Estimated by a model fitted to DFT

{"formula": "alpha-Al2O3", "sg": "R-3c", "case": "F on O's site next to Sc on Al's site", "xc": "ML-predicted HSE06 hybrid DFT", "E_bind (> 0 is attractive) for neutral defects [eV]": 1.05}
{"formula": "cubic AsGa", "case": "Sn_Ga-F_i pair", "xc": "ML-estimated HSE06 hybrid DFT", "E_bind (> 0 is attractive) for (Sn_Ga–F_i)^{0} formed from Sn_Ga^{1+} + F_i^{1-} [eV]": 0.4}
{"formula": "cubic CdTe", "sg": "F-43m", "case": "diffusion of interstitial boron, zinc-blende, q = 0", "xc": "ML-estimated r2SCAN meta-GGA", "migration barrier [eV]": 0.76}
{"formula": "monoclinic ordered Hf0.5Zr0.5O2", "sg": "Pc", "case": "K_Hf-La_Hf pair, an ordered alloy", "xc": "ML-predicted HSE06 hybrid DFT", "E_bind (> 0 is attractive) for neutral defects [eV]": 0.56}